At the ML-r2SCAN with HSE06 band edges level, zinc selenide (001) covered by PtTe (remark: this method failed a lab check) shows a φ_Bn of 1.7 eV.